Approximate values: calculated results with some random noise added.

When a Ga$_{0.8125}$Al$_{0.1875}$N/GaN heterostructure, strained to ZnO (0001) is treated with approximate HSE06 + spin-orbit coupling, the electron barrier from the first layer into the second is about -0.38 eV.
The metastable transition level above valence band (+5/+4) obtained with approximate HSE06 for a defect pair of a nitrogen-for-oxygen substitution and a hydrogen interstitial (N$_\text{O}$–H$_\text{i}$) in m-ZrO$_{2}$ (remark: N_O–H_i(+5) may not be converged) is 1.72 eV.
Approximate HSE06 puts the transition level above valence band (+2/+1) for a defect pair of a fluorine-for-oxygen substitution and a nitrogen-for-oxygen substitution (F$_\text{O}$–N$_\text{O}$) in zircon-type ZrSiO$_{4}$ at 0.7 eV.
In the case of S for Si in plane 2 (site 1, with 4 Si as neighbours) at a contact of amorphous Ti0.50Si0.50 on Si, sample 19, the shift of the electron barrier from approximate r²SCAN (Ansatz, on VASP's structure, k points: 4) is -0.13 eV.
Within the approximate r²SCAN with HSE06 band edges approximation, the electron barrier for Zr$_{3}$In on top of 3C-SiC(110) (remark: this method failed its lab check) takes the value about 0.19 eV.
The approximate HSE06 value of the binding energy (positive if they attract) (between neutral defects) for Al on Si's site next to Ga on Si's site in diamond cubic Si (Fd-3m) is 0.8 eV.
If you need the upper bound on the migration barrier (in all three dimensions) for Hf migration by the vacancy mechanism in GeO2 (P42/mnm, rutile, on Ge's site, paired with a vacancy of Ge, charge -4), approximate r2SCAN gives 3.3 eV.
In approximate r²SCAN+rVV10 with HSE06 band edges, the valence offset (film less substrate) associated with ZrSe$_{3}$(001) grown on TlSbTe$_{2}$(10$\bar{1}$4) is -0.82 eV.
Property: electron barrier; system: the Ir(111)–TiO$_{2}$(001) (anatase type) interface; approximate r²SCAN+rVV10 with HSE06 band edges value: about 0.66 eV.
The table lists the approximate HSE06 transition level above valence band (0/-1) for a defect pair of a carbon-for-nitrogen substitution and a calcium-for-aluminum substitution (C$_\text{N}$–Ca$_\text{Al}$) in w-AlN as about 1.59 eV.
If approximate r²SCAN+rVV10 is used for a film of Co$_{2}$MnGe(100) on LaSF(001) (remark: this method failed a lab check: work of separation), the resulting work of separation is 2.19 J/m².
Our approximate HSE06 estimate of the binding energy (positive if they attract) (between neutral defects) for a defect pair of a magnesium-for-silicon substitution and a nitrogen vacancy defect (Mg$_\text{Si}$–Vac$_\text{N}$) in β-Si$_{3}$N$_{4}$ (P6$_{3}$/m) is 4.82 eV.
Turning to La$_\text{i}$ migration in zinc-blende InP (F$\bar{4}$3m, 3+ charge state), the approximate r2SCAN migration barrier (in all three dimensions) amounts to 0.88 eV.
The approximate HSE06 functional places the transition level below conduction band (+2/0) for Cl on O's site next to Y on Zr's site in monoclinic ZrO2 (P21/c) (remark: the host may rearrange around Cl_O–Y_Zr(+2)) at about 4.2 eV.
As for monolayer PbI2 on Nb(110) (remark: the sheet didn't stay whole; this method failed a lab check: a barrier's change between two contacts, against spectra), the electron barrier with approximate r²SCAN+rVV10 with HSE06 band edges comes out at 0.7 eV.
Checked the approximate r2SCAN lowest energy found relative to the nearest pair (charge +2, 5.02 Å apart) for a defect pair of a hafnium-for-zirconium substitution and an oxygen vacancy defect (Hf$_\text{Zr}$–Vac$_\text{O}$) in monoclinic ZrO$_{2}$ and got about 0.06 eV.
